Learned estimates of DFT results for known or invented materials (not calculations).

- ZnAl2S4 (I-4): ML-r2SCANh, of the electrons alone, at long wavelengths refractive index n 2.15
- strontium nitride fluoride (Sr2NF) (R-3m, #166): ML-HSE06 refractive index n 2.00
- MnCd2In2Se2S4 (I-42m): ML-r2SCAN and r2SCAN+rVV10 refractive index n 2.43
- strontium disulfate (SrS2O7) (P-1, #2): ML-r2SCAN refractive index n 1.445
- C22H46N6S2 (P-1): ML-r2SCAN refractive index n 1.629
- Cd4OSe3 (P-43m, #215): ML-HSE06 refractive index n 2.48
- Zr2PbGeO8 (I-42m, #121): ML-r2SCAN refractive index n 2.29
- Be2SbN3 (Pca2_1, #29): ML-r2SCAN refractive index n 2.39
- CdBe3O4 (Cmmm, #65): ML-r2SCANh, of the electrons alone, at long wavelengths refractive index n 1.87
- Cs2C3Se3N3H (Cmcm, #63): ML-r2SCAN refractive index n 1.81
- Al4MgO7 (Pmn2_1, #31): ML-HSE06 refractive index n 1.542
- NpK2Br6 (P-31m, #162): ML-HSE06 refractive index n 1.70
- RuRbTeO6 (P312, #149): ML-HSE06 refractive index n 1.97
- Sr5Nb2O10 (Cmc21): ML-r2SCANh, of the electrons alone, at long wavelengths refractive index n 1.92
- magnesium tungstate (MgWO4) (P2/c, #13): ML-r2SCAN and PBEsol refractive index n 2.11
- HfSiSn2F12 (C2/c, #15): ML-HSE06 refractive index n 1.578
- Al4TeSeS8 (P2_1/m, #11): ML-HSE06 refractive index n 2.51
- ScCu2LiB2S6 (P6_3/m, #176): ML-HSE06, of the electrons alone, at long wavelengths refractive index n 2.31
- LaMnS2O6F (P-1, #2): ML-HSE06 refractive index n 1.70
- SnCa2S4 (Ama2, #40): ML-r2SCAN and r2SCAN+rVV10 refractive index n 2.26
- SnGaSbO6 (P-31c, #163): ML-HSE06 refractive index n 2.00
- SrNiB2O6 (R-3, #148): ML-r2SCAN+U and HSE06 refractive index n 2.17
- KPaTiO5 (C2): ML-r2SCAN and HSE06 refractive index n 1.90
- BPSeS2 (P-1, #2): ML-r2SCAN and r2SCAN+rVV10 refractive index n 2.29
- Cd4TeSe3 (R3m, #160): ML-r2SCAN and r2SCAN+rVV10 refractive index n 2.63
- Hg2FeF6 (P42/mnm): ML-r2SCAN+U and HSE06 refractive index n 1.73
- Na2K3O5 (Cmc2_1, #36): ML-HSE06 refractive index n 1.536
- V3Sn2O10 (Pmn2_1, #31): ML-HSEsol, of the electrons alone, at long wavelengths refractive index n 2.39
- Nd3AlO6 (Cmc21): ML-r2SCAN+U and HSE06 refractive index n 1.92
- Cu3VTe2Se2 (Cmm2): ML-HSE06 refractive index n 2.84
- Np2ScBa3O9 (Cm, #8): ML-r2SCAN refractive index n 2.21
- CuMgScTe3 (Cm): ML-HSE06 refractive index n 2.85